amorphous Ga0.7La0.3O1.5 on GaN
functional: ML-r2SCAN with hybrid band edges
remark: a learned potential made the glass; this method failed a lab check
electron barrier: 0.96 eV

film of a-Zr₀.₉Ti₀.₁O₂ on ML WSe₂
functional: ML-r2SCAN with hybrid band edges
remark: a learned potential made the glass; this method failed a lab check
electron barrier: 0.85 eV

film of a-Nb₀.₇Lu₀.₃O on GaN
functional: ML-r2SCAN with hybrid band edges
remark: a learned potential made the glass; this method failed a lab check
electron barrier: 0.59 eV

amorphous Sc0.8Zn0.2O1.4 on Ge
functional: ML-r2SCAN with hybrid band edges
remark: a learned potential made the glass; this method failed a lab check
electron barrier: 2.45 eV

film of a-Sr₀.₆Nd₀.₄O₁.₂ on InGaAs₂
functional: ML-r2SCAN with hybrid band edges
remark: a learned potential made the glass; this method failed a lab check; 4f levels left out
electron barrier: 2.11 eV

amorphous Si0.9Mg0.1O1.9 on InP
functional: ML-r2SCAN with hybrid band edges
remark: a learned potential made the glass; this method failed a lab check
electron barrier: 4.27 eV

amorphous La0.8Ti0.2O1.6 on InGaAs2
functional: ML-r2SCAN with hybrid band edges
remark: a learned potential made the glass; this method failed a lab check
electron barrier: 2.85 eV

amorphous Be0.6Sr0.4O1 on GaN
functional: ML-r2SCAN with hybrid band edges
remark: a learned potential made the glass; this method failed a lab check
electron barrier: 1.82 eV

film of a-YO₁.₇₁Mg₀.₁₉ on 4H-SiC
functional: ML-r2SCAN with hybrid band edges
remark: a learned potential made the glass; this method failed a lab check
electron barrier: -0.05 eV

amorphous Ti2B2O7 on monolayer MoS2
functional: ML-r2SCAN with hybrid band edges
remark: a learned potential made the glass; this method failed a lab check
electron barrier: 0.98 eV

film of a-Zr₀.₆Sn₀.₄O₂ on 4H-SiC
functional: ML-r2SCAN with hybrid band edges
remark: a learned potential made the glass; this method failed a lab check
electron barrier: -0.54 eV

amorphous Si0.7Y0.3O1.13N0.48 on GaN
functional: ML-r2SCAN with hybrid band edges
remark: a learned potential made the glass; this method failed a lab check
electron barrier: 2.64 eV

amorphous CaO on GaSb
functional: ML-r2SCAN with hybrid band edges
remark: a learned potential made the glass; this method failed a lab check
electron barrier: 1.60 eV

film of a-Sm₀.₇Ca₀.₃O₁.₃₅ on GaN
functional: ML-r2SCAN with hybrid band edges
remark: a learned potential made the glass; this method failed a lab check; 4f levels left out
electron barrier: 1.22 eV

film of a-Ga₀.₇Ti₀.₃O₁.₆₅ on 4H-SiC
functional: ML-r2SCAN with hybrid band edges
remark: a learned potential made the glass; this method failed a lab check
electron barrier: -0.07 eV

film of a-Ho₀.₅Si₀.₅O₁.₅N₀.₁₇ on GaN
functional: ML-r2SCAN with hybrid band edges
remark: a learned potential made the glass; this method failed a lab check; 4f levels left out
electron barrier: 2.60 eV

amorphous Ti0.8Nb0.2O2.1 on Ga2AsP
functional: ML-r2SCAN with hybrid band edges
remark: a learned potential made the glass; this method failed a lab check
electron barrier: 0.18 eV

film of a-Pr₀.₆Al₀.₄O₁.₅ on 4H-SiC
functional: ML-r2SCAN with hybrid band edges
remark: a learned potential made the glass; this method failed a lab check; 4f levels left out
electron barrier: 0.58 eV

film of a-Lu₀.₆Ta₀.₄O₁.₁₆N₀.₅ on InAs
functional: ML-r2SCAN with hybrid band edges
remark: a learned potential made the glass; this method failed a lab check
electron barrier: 2.60 eV

film of a-Hf₀.₆Al₀.₄O₁.₈ on ML WSe₂
functional: ML-r2SCAN with hybrid band edges
remark: a learned potential made the glass; this method failed a lab check
electron barrier: 1.58 eV

film of a-Sr₀.₆Ti₀.₄O₁.₄ on 4H-SiC
functional: ML-r2SCAN with hybrid band edges
remark: a learned potential made the glass; this method failed a lab check
electron barrier: 0.06 eV

film of a-Al₂Si₂O₇ on SiGe
functional: ML-r2SCAN with hybrid band edges
remark: a learned potential made the glass; this method failed a lab check
electron barrier: 2.97 eV

amorphous Ge0.7Ti0.3O2 on monolayer MoSe2
functional: ML-r2SCAN with hybrid band edges
remark: a learned potential made the glass; this method failed a lab check
electron barrier: 0.64 eV

film of a-Ti₂Y₂O₇ on GaSb
functional: ML-r2SCAN with hybrid band edges
remark: a learned potential made the glass; this method failed a lab check
electron barrier: 1.48 eV